Estimates for ideal, clean interfaces

Within estimated r²SCAN+rVV10, tantalum nitride (11-20) [P-6m2] covered by ThGe (100) [Fm-3m] is found to have a work of separation of 2.9 J/m².

AgMg(110) on Si-ended V3Si(111) (A15 structure) was studied in estimated r²SCAN+rVV10 (remark: this method has passed no lab check, and failed one on pairs that react), where its work of separation equals 2.27 J/m².

Within estimated r²SCAN+rVV10, Sc(0001) on K-ended KMgF3(001) (cubic perovskite structure) (remark: this method failed a lab check: a work of adhesion's change between two substrates) is found to have a work of separation of 0.59 J/m².

Within estimated r²SCAN+rVV10, praseodymium oxyselenide (0001) [P-3m1] covered by scandium antimonide (100) [Fm-3m] (remark: this method failed a lab check: work of separation) is found to have a work of separation of 0.88 J/m².

Within estimated r²SCAN+rVV10, P-421c Pd4Se(001) on Pm-3m SrZrO3(100) (remark: this method failed a lab check: work of separation) is found to have a work of separation of 1.44 J/m².

Within estimated r²SCAN+rVV10, radium (110) [Im-3m] covered by hafnium nitride (100) [Fm-3m] is found to have a work of separation of 0.68 J/m².

Within estimated r²SCAN+rVV10, iron diphosphide (010) [Pnnm] covered by trimolybdenum silicide (110) [Pm-3n] (remark: this method failed a lab check: work of separation) is found to have a work of separation of 3.94 J/m².

palladium (100) [Fm-3m] covered by Cu2SnTe3 (121) [Imm2] was studied in estimated r²SCAN+rVV10, where its work of separation equals 2.67 J/m².

Pnnm Pd2B(010) on P-6m2 TaN(11-20) was studied in estimated r²SCAN+rVV10, where its work of separation equals 2.88 J/m².

Within estimated r²SCAN+rVV10, iron (110) bonded to Ti-terminated 312 MAX-type titanium aluminum carbide 312 (0001) (remark: this method has passed no lab check, and failed one on pairs that react) is found to have a work of separation of 4.66 J/m².

P-3m1 Ta2C(0001) on Pm-3m MgPd(100) was studied in estimated r²SCAN+rVV10, where its work of separation equals 4.12 J/m².

Within estimated r²SCAN+rVV10, strontium hydride bromide (001) [P4/nmm] covered by tantalum hemicarbide (10-10) [P-3m1] (remark: this method failed a lab check: work of separation) is found to have a work of separation of 0.8 J/m².

Within estimated r²SCAN+rVV10, Pd2Ge (11-21) [P-62m] covered by cobalt (111) [Fm-3m] is found to have a work of separation of 3.28 J/m².

praseodymium scandate (001) [Pnma] covered by zirconium (10-11) [P63/mmc] was studied in estimated r²SCAN+rVV10 (remark: this method failed a lab check: work of separation), where its work of separation equals 2.24 J/m².

FeCo (110) [Pm-3m] covered by YZn (110) [Pm-3m] was studied in estimated r²SCAN+rVV10, where its work of separation equals 3.51 J/m².

Within estimated r²SCAN+rVV10, cerium (111) bonded to Pt-terminated delafossite-type PtCoO2 (0001) (remark: this method has passed no lab check, and failed one on pairs that react) is found to have a work of separation of 5.64 J/m².

Fm-3m YH2(110) on P6/mmm SrAg5(11-21) was studied in estimated r²SCAN+rVV10, where its work of separation equals 1.59 J/m².

Within estimated r²SCAN+rVV10, Fm-3m CaS(100) on I4/mmm Ba2ZnN2(001) is found to have a work of separation of 1.15 J/m².

Within estimated r²SCAN+rVV10, magnesium bismuthate (110) [P42/mnm] covered by barium magnesium niobate (11-20) [P-3m1] is found to have a work of separation of 1.78 J/m².

sodium (100) [Im-3m] covered by titanium trialuminide (001) [I4/mmm] was studied in estimated r²SCAN+rVV10, where its work of separation equals 1 J/m².

Pnnm Zr2Se(010) on Pm-3m Sc3InN(110) was studied in estimated r²SCAN+rVV10, where its work of separation equals 1.93 J/m².

Within estimated r²SCAN+rVV10, lithium antimonide (100) [Fm-3m] covered by diiridium phosphide (111) [Fm-3m] (remark: this method failed a lab check: work of separation) is found to have a work of separation of 2.06 J/m².

Fd-3m ZrW2(111) on Fm-3m Ni(111) was studied in estimated r²SCAN+rVV10, where its work of separation equals 5.06 J/m².

BST50 (110) [I4mm] [perovskite (100)] covered by thorium monotelluride (110) [Pm-3m] was studied in estimated r²SCAN+rVV10 (remark: this method failed a lab check: work of separation), where its work of separation equals 1.84 J/m².

beryllium (10-11) [P63/mmc] covered by platinum monogermanide (101) [Pnma] was studied in estimated r²SCAN+rVV10, where its work of separation equals 2.98 J/m².

thulium oxyiodide (001) [P4/nmm] covered by InGa3N4 (010) [Cm] [wurtzite (11-20)] was studied in estimated r²SCAN+rVV10, where its work of separation equals 0.42 J/m².

Fm-3m Fe3Al(110) on Pm-3m Pd3Sn(100) was studied in estimated r²SCAN+rVV10, where its work of separation equals 3.99 J/m².

PtCoO2 (0001) [R-3m] covered by sodium (110) [Im-3m] was studied in estimated r²SCAN+rVV10, where its work of separation equals 3.38 J/m².

Within estimated r²SCAN+rVV10, P63/mmc NiAs(10-11) on P63/mmc Nb2GaC(0001) is found to have a work of separation of 4.19 J/m².

Within estimated r²SCAN+rVV10, lanthanum scandate (111) [Pnma] covered by zinc monoantimonide (010) [Pbca] is found to have a work of separation of 0.71 J/m².

Within estimated r²SCAN+rVV10, BaPdS2 (110) [Cmcm] covered by diplatinum silicide (112) [I4/mmm] (remark: this method failed a lab check: work of separation) is found to have a work of separation of 1.09 J/m².

Pd13Te3 (111) [Fd-3m] covered by cadmium (0001) [P63/mmc] was studied in estimated r²SCAN+rVV10, where its work of separation equals 2.68 J/m².